# Properties predicted by machine learning (not calculations)

platinum in gold at 550 K
functional: ML-r2SCAN
GB segregation free energy: -0.06 eV

carbon in aluminum at 800 K
functional: ML-r2SCAN
GB segregation free energy: -0.45 eV

H in Ag at 450 K
functional: ML-r2SCAN
GB segregation free energy: -0.01 eV

technetium in copper at 900 K
functional: ML-r2SCAN
GB segregation free energy: -0.29 eV

Co in Pt at 400 K
functional: ML-r2SCAN
GB segregation free energy: 0.04 eV

Ru in hcp Co at 650 K
functional: ML-r2SCAN
GB segregation free energy: -0.20 eV

V in Ru at 500 K
functional: ML-r2SCAN
GB segregation free energy: -0.18 eV

iodine in hexagonal close-packed cobalt at 850 K
functional: ML-r2SCAN
GB segregation free energy: -1.13 eV

O in W at 400 K
functional: ML-r2SCAN
GB segregation free energy: -3.13 eV

thallium in copper at 400 K
functional: ML-r2SCAN
GB segregation free energy: -0.77 eV

Ta in Ni at 400 K
functional: ML-r2SCAN
GB segregation free energy: -0.52 eV

antimony in gold at 450 K
functional: ML-r2SCAN
GB segregation free energy: -0.38 eV

magnesium in silver at 700 K
functional: ML-r2SCAN
GB segregation free energy: -0.13 eV

indium in copper at 500 K
functional: ML-r2SCAN
GB segregation free energy: -0.56 eV

Li in Ru at 650 K
functional: ML-r2SCAN
GB segregation free energy: -0.50 eV

Cl in Co at 800 K
functional: ML-r2SCAN
GB segregation free energy: -1.22 eV

indium in ruthenium at 800 K
functional: ML-r2SCAN
GB segregation free energy: -0.73 eV

Ir in Mo at 800 K
functional: ML-r2SCAN
GB segregation free energy: -1.25 eV

carbon in cobalt at 600 K
functional: ML-r2SCAN
GB segregation free energy: -0.67 eV

selenium in aluminum at 750 K
functional: ML-r2SCAN
GB segregation free energy: -0.88 eV

titanium in platinum at 850 K
functional: ML-r2SCAN
GB segregation free energy: 0.04 eV

gallium in aluminum at 850 K
functional: ML-r2SCAN
GB segregation free energy: -0.24 eV

Li in Cu at 500 K
functional: ML-r2SCAN
GB segregation free energy: -0.25 eV

calcium in copper at 750 K
functional: ML-r2SCAN
GB segregation free energy: -1.34 eV

sodium in aluminum at 550 K
functional: ML-r2SCAN
GB segregation free energy: -0.81 eV

Hg in Pd at 550 K
functional: ML-r2SCAN
GB segregation free energy: -0.24 eV

cobalt in molybdenum at 400 K
functional: ML-r2SCAN
GB segregation free energy: -1.09 eV

barium in copper at 700 K
functional: ML-r2SCAN
GB segregation free energy: -2.29 eV

zinc in aluminum at 700 K
functional: ML-r2SCAN
GB segregation free energy: -0.16 eV

sodium in titanium at 700 K
functional: ML-r2SCAN
GB segregation free energy: -0.26 eV

Br in Ta at 850 K
functional: ML-r2SCAN
GB segregation free energy: -1.53 eV